Estimates, from a fitted model

For each compound: ML-estimated formation enthalpy [eV/atom]; ML-estimated volume per atom V₀ [Å³]
FeB12 -0.12, 7.04
KNaCuO2 -1.3, 15.51
P3W2 -0.45, 14.88
InNO3 -0.8, 13.15
Eu3CdCl8 -2.4, 25.7
Ca0.2Y0.26F2.8 -2.0, 16.00
HoV5 0.04, 16.56
LaMn4Al8 -0.33, 15.98
NdBi2 -0.79, 30.3
FeAg2GeSe4 -0.29, 24.2
TlCl3 (No. 62) -0.8, 28.5
Bi0.8Zr0.2I2.87 -0.52, 42.5
Rb0.85Cs0.15H -0.27, 27.9
Cu0.03Ag0.97I -0.31, 33.6
Ag2Cu 0.04, 15.32
NaH2IO -1.2, 18.87